Surrogate-model predictions

polar orthorhombic HfO2, one Fe atom in an interstitial position in the first coordination shell of substitutional Nb on the Hf site by estimated HSE06 => defect-pair binding energy for Nb_Hf(+1) + Fe_i(+1) → Nb_Hf–Fe_i(+2) 0.03 eV